# Properties predicted by machine learning for possibly hypothetical materials

LiNaZrCl6 in P-31c / ML-r2SCAN+U / average electron effective mass: 8.4 m_0
orthorhombic Rb2PdI2Cl2 in No. 25 / ML-r2SCAN+rVV10 / average electron effective mass: 0.76 m_0